Estimates, from a fitted model

Table. ML-estimated volume per atom [Å³/atom].
H$_{5}$C$_{6}$OClF | 11.18
BaHo6Ge7O24 | 13.91
Hg2V2H4O9 (P-1) | 11.51
ZrIn | 21.9
Ca$_{3}$Sc$_{3}$B$_{4}$RhO$_{15}$ | 11.03
NaBaTa$_{2}$O$_{6}$(OH) | 12.92
TbMo$_{6}$S$_{8}$ | 17.97
ReH$_{8}$Cl$_{6}$N$_{2}$ | 14.31
Tb$_{3}$AlC | 23.1
SnIrO | 15.29
TbAgSn | 23.5
PdC$_{5}$N$_{3}$H$_{9}$S$_{2}$ | 11.45
Zr$_{6}$Pt$_{7}$Al$_{12.8}$O$_{3.2}$ | 15.28
NdGe6H4Cl2O7 | 15.94
Ce$_{0.9}$Sm$_{0.1}$O$_{1.85}$ | 13.63
ErWN$_{2}$ | 11.85